A fitted model's guesses

We ran ML-r2SCAN on ZrCr2/β-Ga2O3(100) and found that its interface energy is -2.4 J/m².
We ran ML-r2SCAN+U and HSE06 on Y2Ni2O5 in P21 and found that its static dielectric constant is 13.
When the holmium nickel silicide HoNiSi in Pnma is calculated with ML-r2SCAN, the plasma frequency is 3.5 eV.
We ran ML-RPBE on the (110) surface plane of Y2NiAg3Pd10 intermetallic in Fm-3m and found that its adsorption energy of O by RPBE is 0.1 eV.